The ML-estimated thermal conductivity of PdBr is on the order of 9.5 W/m·K.